Output of a DFT surrogate for known or invented materials (not first-principles results).

crystal & space group & system & functional & remark & result \\
\hline
orthorhombic B5F3O7Sr & Cmc2_1 & boron-site lead (Pb_B) & ML-r2SCAN with HSE06 band edges & further charges may be stable & acceptor ionization energy (0/−) 3.3 eV \\
a-Sc2O3-TiO2-ZrO2 (29 mol% TiO2 and 26.1 mol% ZrO2, balance Sc2O3) & - & - & ML-r2SCAN+rVV10 & a learned potential made the glass & density 4.2 g/cm3 \\